ML-r2SCAN gives the (103) surface of Mn2HgIn [P4/mmm] a surface energy of 0.92 J/m2. ML-r2SCAN gives a (221) slab of manganese ditelluride [Pnnm, No. 58] a work function of 5.00 eV. ML-HSE06+SOC gives In0.125Ga0.875As/Al0.3125Ga0.6875P on Al0.25Ga0.75As(001) (remark: this method failed a lab check) a hole barrier from the first layer into the second of 0.52 eV. ML-r2SCAN gives BaMg6Ga2 [P4/mmm] an estimated band gap of 0.00 eV. ML-r2SCAN+rVV10 with HSE06 band edges gives NdAlO3(01-12) on top of WS2(0001) (remark: 4f levels left out) a valence offset (film less substrate) of -0.60 eV. ML-r2SCAN+rVV10 predicts that the (0001) surface of BeSb4Te7 [P-3m1] has a surface energy of 0.15 J/m2. an ML model of a dielectric-dependent hybrid+SOC gives the junction between K0.5Ag0.5TaO3 and KNbO3 grown on Sr0.5Ca0.5Zr0.5Ti0.5O3(001) (remark: this method failed a lab check) a hole barrier from the first layer into the second of 0.11 eV. ML-r2SCAN gives a single germanium impurity atom in gold a heat of solution from its element of 0.65 eV. ML-HSE06+SOC predicts that Hg0.5Cd0.5Te/InSb on InSb(001) (remark: this method failed a lab check) has an electron barrier from the first layer into the second of 0.04 eV. ML-r2SCAN predicts that Rb2KSbBr6 [Fm-3m] has a mean electron effective mass of 0.67 m_e. ML-r2SCAN gives amorphous Fe-Y-Ta (33 at.% Y and 13 at.% Ta, balance Fe) (remark: a learned potential made the glass; the modulus is about 15% above a fully relaxed glass's) a Young's modulus of 67 GPa. ML-HSE06 with spin-orbit coupling where it matters, averaged at 300 K, over all directions gives Al5P3Se3 [Pmm2, No. 25] (carriers: holes) a mean hole mass in HSE06 of 0.86 mₑ. ML-r2SCAN predicts that the Ir host with In solute at T = 900 K has a free energy of segregation to grain boundaries of -0.77 eV. ML-r2SCAN gives SrLa3Ir2 [Cmmm, No. 65] a shear modulus of 15.8 GPa. ML-r2SCAN+rVV10 with HSE06 band edges predicts that 1L PdS2 contacted by Cu3Au(111) (remark: this method failed a lab check) has an electron barrier of 0.53 eV. ML-r2SCAN predicts that La3Zr/a-Al2O3, with 2 O/nm² at the interface (remark: a learned potential made the glass) has a unrelaxed work of separation of 3.31 J/m².